These calculated values have been blurred a little, so none is exact

Within approximate HSE06, the complex formed by a Nb atom occupying a Hf lattice site and a Ca atom occupying a Hf lattice site in monoclinic HfO2 is found to have a binding energy (positive if they attract) (Fermi level at the conduction band's bottom) of -0.25 eV. Within approximate HSE06, Cu on Zn's site next to interstitial Zn in wurtzite ZnO (space group P63mc) (remark: Cu_Zn–Zn_i(+2) has rearranged away from the named sites) is found to have a binding energy (positive if they attract) (Fermi level at the valence band's top) of 0.63 eV.